Machine-learning estimates, not calculations

Within ML-predicted r2SCAN+rVV10, cubic YPt3(110) on top of orthorhombic inverse perovskite Sr3SiO(100) (remark: this method failed a lab check: work of separation) is found to have an ideal work of separation (W_sep) of 2.7 J/m^2. Within ML-predicted r2SCAN+rVV10, cubic ZnSe2(100) on top of orthorhombic P(010) is found to have an ideal work of separation (W_sep) of 0.29 J/m^2. Within ML-predicted r2SCAN+rVV10, orthorhombic WP2(021) on top of hexagonal Ta4AlC3(0001) is found to have an ideal work of separation (W_sep) of 3.57 J/m^2. Within ML-predicted r2SCAN+rVV10, monoclinic TiO(20-1) on top of rhombohedral Ca2AsI(10-14) (remark: this method failed a lab check: work of separation) is found to have an ideal work of separation (W_sep) of 0.83 J/m^2.